# Approximate values from a learned model for known or invented materials (not first-principles results)

With ML-r2SCAN+rVV10, we obtain for amorphous Se36Zr29Pb20Nb15 oxide (remark: a learned potential made the glass) a ρ of 5.32 g cm⁻³. With ML-HSE, we obtain for TcF4 [I4/mmm] a predicted electronic band gap of 3.14 eV. Calculations on Ga4CuRhLa2 [Amm2, No. 38] with ML-r²SCAN yield a predicted electronic band gap of 0.00 eV. Calculations on sulfur substituting for antimony (S(Sb)) in BiSb3O9 [P21/m, No. 11] with ML-HSE (remark: further charges may be stable) yield a (0/+1) charge transition level above the VBM of 2.55 eV. With ML-r²SCAN, we obtain for a (11-20)-oriented Zn3GdAs3 surface [P63/mmc, No. 194] a γ_surf of 0.72 J/m². Calculations on an arsenic antisite on the mercury site (As(Hg)) in ordered HgAs1.5P0.5 [C2, No. 5] (in the growth environment that most promotes this defect) with ML-r2SCAN with HSE06 band edges (remark: further charges may be stable) yield an energy of defect formation with the Fermi level at the gap centre of 0.70 eV. With ML-RPBE, we obtain for the (011) surface of Nb8Si8MoIr3 [Pm] a RPBE adsorption energy of H of -0.61 eV. Calculations on amorphous SiO2/HfO2 with an oxide layer of 75% Eu and 25% V with ML-r²SCAN (remark: a learned potential made the glass; this method failed a lab check; the HfO2 is largely crystalline) yield a ΔVT of -0.337 V. With ML-r2SCAN with HSE06 band edges, we obtain for Zn vacancy in Zn3CdO4 [Pmn21] (in the growth that favours it most) (remark: further charges may be stable) an energy of defect formation with the Fermi level at the gap centre of 4.33 eV. Calculations on Fe3La [Cmcm, No. 63] with ML-r²SCAN yield an electrical resistivity at 300 K of 83 micro-ohm cm. With ML-r²SCAN, we obtain for a neutral zirconium vacancy defect (Vac(Zr)) in AgZr4Ge7 [Pmm2, No. 25] (Zr-rich) a defect formation enthalpy ΔHf of 3.07 eV. With ML-r2SCAN+rVV10, we obtain for an Al3Sc (111)/MgO (001) stack (remark: this method failed a lab check) a separation work of 0.63 J/m². Calculations on melt-quenched amorphous Sn0.81Ge0.19 with ML-r2SCAN+rVV10 (remark: a learned potential made the glass) yield a ρ of 5.95 g cm⁻³. With ML-r2SCAN+rVV10 with HSE06 band edges, we obtain for P63/mcm Hf5Ge3(10-10) on R-3m LaCuO2(01-12), fit 2 (remark: this method failed a lab check) a Schottky barrier to the conduction band of 1.01 eV. With ML-r²SCAN, we obtain for a neutral Zn vacancy in LaZn [Pnma] (Zn-rich) a defect formation enthalpy ΔHf of 1.04 eV. With ML-r2SCAN+rVV10, we obtain for LiY2AgTe4 [P3m1] a predicted electronic band gap of 1.13 eV.